Machine-learning estimates, not calculations

SiC (silicon carbide) (space group P6₃mc), interstitial Mg (Mgᵢ) diffusion, 4H, q = 0
functional: ML-predicted r²SCAN
migration barrier: 2.25 eV

Cu₂O (copper(I) oxide) (space group Pn3̄m), interstitial Mn (Mnᵢ) diffusion, cuprite, q = +1
functional: ML-r²SCAN
migration barrier: 0.55 eV

Sc₂O₃ (scandia) (space group Ia3̄), interstitial Mo (Moᵢ) diffusion, bixbyite, q = +3
functional: ML-r²SCAN
migration barrier: 2.28 eV

GaSb (gallium antimonide), interstitial Be (Beᵢ) diffusion, q = 0
functional: ML-predicted r²SCAN
migration barrier: 0.7 eV

InP (indium phosphide), diffusion of P-site Te via P vacancies, q = +2
functional: ML-predicted HSE
migration barrier: 2.62 eV

WSe₂ (tungsten diselenide) (space group P6₃/mmc), interstitial Ta (Taᵢ) diffusion, bulk 2H, q = +3
functional: ML-predicted HSE
migration barrier: 1.71 eV

Al2O3 (space group R-3c), Te migration by the vacancy mechanism, corundum, on O's site, paired with a vacancy of O, charge +2
functional: ML-estimated r²SCAN
migration barrier: 3.24 eV

ZrO2 (space group P21/c), Ca migration by the vacancy mechanism, monoclinic, on Zr's site, paired with a vacancy of Zr, charge -6
functional: surrogate HSE
migration barrier: 2.31 eV